Predictions of a model fitted to DFT for real and hypothetical materials.

When SrO–SiO2–Sc2O3 glass (54.8 mol% SrO, 37.6 mol% SiO2, 7.5 mol% Sc2O3) is calculated with ML-r²SCAN (remark: a learned potential made the glass), the per-atom formation energy is -3.26 eV per atom.
We ran ML-r²SCAN on RuZrCa2O6 (110) in P2_1/c and found that its work function φ is 3.93 eV.
When ZrCd2S4 in Pbam is calculated with ML-r²SCAN, the optical dielectric constant is 7.74.
When the interface of CaSnO3 with BaSnxTi1−xO3 (x = 0.25) grown on PrScO3(001) is calculated with an ML model of a dielectric-dependent hybrid with spin–orbit coupling (remark: this method failed a lab check), the conduction band offset of BaSn0.25Ti0.75O3 with respect to CaSnO3 is -0.43 eV.
We ran ML-r²SCAN+rVV10 on Si0.96K0.04O0.81N0.75 glass (remark: a learned potential made the glass) and found that its energy of formation ΔEf is -1.93 eV per atom.
We ran ML-r²SCAN+rVV10 on the (001) surface of ZnInGa2AsS4 in P1 and found that its IP is 6.01 eV.
When Ta2O5–SrO–SiO2–Al2O3 glass (21.1 mol% Ta2O5, 38.2 mol% SrO, 30.3 mol% SiO2, 10.5 mol% Al2O3) is calculated with ML-r²SCAN (remark: a learned potential made the glass), the per-atom formation energy is -3.13 eV per atom.
We ran ML-HSE06 on K4Ge2O2F10 in Pnnm and found that its predicted VBM–CBM gap is 5.55 eV.
When hydrogen at an interstitial site in Cu3Ag3P2S8 in P1 (in the growth limit that most favours this defect) is calculated with ML-r²SCAN with HSE06 band edges (remark: further charges may be stable), the midgap formation energy is 1.76 eV.
We ran ML-r²SCAN on Ag8CaAs4 in I4/m and found that its heat of formation is -0.11 eV per atom.
When Hf2Si on AlGaN2(0001) is calculated with ML-r²SCAN, the interface energy per unit area is -0.63 J/m2.
When the neutral sulfur vacancy in Pt2RaS4 in P2_1/m (at the S-rich extreme) is calculated with ML-r²SCAN, the defect formation enthalpy ΔHf is 1.56 eV.
We ran ML-r²SCAN on Mo3Au4B in P4/mmm and found that its compression modulus is 197 GPa.
When Ag2K2GeS4 in Fddd is calculated with ML-HSE06, the optical dielectric constant is 4.45.
When an indium-on-phosphorus antisite in In2Sr3P4 in P-3c1 is calculated with ML-r²SCAN+rVV10 with HSE06 band edges (remark: further charges may be stable), the donor level (1+/0) above Ev is 0.32 eV.
We ran ML-r²SCAN on W6Cu2V3O9 in I-4 and found that its ρ(300 K) is 71 uOhm cm.
We ran ML-r²SCAN+rVV10 on B2O3-Al2O3 glass (molar ratio 80:20) (remark: a learned potential made the glass) and found that its modulus of elasticity is 41.0 GPa.
We ran an ML model of the study of adsorption in HSE06 (starting from r²SCAN+D4's structures) on Mg2Ni5Si (114) in I4/mmm and found that its HSE06 adsorption energy of CO is -2.33 eV.
We ran ML-r²SCAN on Fe3Al3Sr in Fddd and found that its heat of formation is -0.06 eV per atom.
We ran ML-r²SCAN on Sc2Nd2BaO7 in P4_2/mnm and found that its CBM effective mass is 1.05 m₀.
We ran ML-r²SCAN+rVV10 on arsenic dissolved at low concentration in Sb in R-3m and found that its solution energy relative to the elemental solute is 0.11 eV.
We ran ML-r²SCAN on gallium dissolved at low concentration in Ru in P6_3/mmc and found that its solution energy relative to the elemental solute is -0.06 eV.
We ran ML-HSE06 with spin–orbit coupling on the interface of Si0.375Ge0.59375Sn0.03125 with AlxGa1−xAs (x = 0.375) grown on GaAs(001) (remark: this method failed a lab check) and found that its conduction band offset of Al0.375Ga0.625As with respect to Si0.375Ge0.59375Sn0.03125 is 0.32 eV.
When C12H16ClN3O2S in P-1 is calculated with ML-r²SCAN+rVV10, the mh is 10.2 m₀.